Approximate values from a learned model for known or invented materials (not calculations).

When the Mg₂La/Ge(111) contact is calculated with ML-r2SCAN with HSE06 band edges (remark: this method failed a lab check), the Ec − EF at the interface is 0.45 eV.

We ran ML-r2SCAN with HSE06 band edges on the V₃Ir/AlGaN₂(0001) contact (remark: this method failed a lab check) and found that its Ec − EF at the interface is 0.92 eV.

When the Ir/6H-SiC(0001̄) contact is calculated with ML-r2SCAN with HSE06 band edges (remark: this method failed a lab check), the Ec − EF at the interface is 0.89 eV.

We ran ML-r2SCAN with HSE06 band edges on the Zr₃Cu₄Si₂/Ge(111) contact (remark: this method failed a lab check) and found that its Ec − EF at the interface is 0.46 eV.